Surrogate-model predictions

{"compound": "ZrS3 (001) (P2_1/m)/AlSb (110) (F-43m) junction", "method": "surrogate r2SCAN+rVV10", "work of interfacial separation [J/m²]": 0.4}
{"compound": "YB4 (001) (P4/mbm)/GaGeTe (0001) (R-3m) junction", "method": "surrogate r2SCAN+rVV10", "remark": "this method failed a lab check: work of separation", "work of interfacial separation [J/m²]": 1.08}
{"compound": "Cmcm SnSe(010) on Fm-3m MgO(100)", "method": "surrogate r2SCAN+rVV10", "work of interfacial separation [J/m²]": 0.51}
{"compound": "TaRu (111) (P4/mmm)/NbIr (100) (P4/mmm) junction", "method": "surrogate r2SCAN+rVV10", "work of interfacial separation [J/m²]": 6.09}
{"compound": "NbIr (110) (P4/mmm)/TiB2 (10-11) (P6/mmm) junction", "method": "surrogate r2SCAN+rVV10", "work of interfacial separation [J/m²]": 5.03}
{"compound": "Fd-3m HfW2(100) on Pca21 CoAsS(100)", "method": "surrogate r2SCAN+rVV10", "remark": "this method failed a lab check: work of separation", "work of interfacial separation [J/m²]": 4.27}
{"compound": "ZrNi3 (0001) (P6_3/mmc)/MgF2 (101) (P4_2/mnm) junction", "method": "surrogate r2SCAN+rVV10", "remark": "this method failed a lab check: work of separation", "work of interfacial separation [J/m²]": 1.1}
{"compound": "Be(0001) on WO3(010) (monoclinic tungsten trioxide structure)", "method": "surrogate r2SCAN+rVV10", "remark": "this method failed a lab check: a work of adhesion's change between two substrates", "work of separation (WoS) [J/m²]": 1.58}